Machine-learning estimates for materials that may not exist (not simulated directly).

We ran ML-r2SCAN on SbZrAg (P4/nmm) and found that its density is 8.27 g/cm³.
We ran ML-r2SCAN+rVV10 on C11H19N4O4As (P-1) and found that its density is 1.64 g/cm³.
We ran ML-r2SCANh on La9Sm12InO33 (Pmn21) and found that its density is 6.90 g/cm³.
When InAl5Ge4 (I4/mmm) is calculated with ML-r2SCAN, the density is 4.33 g/cm³.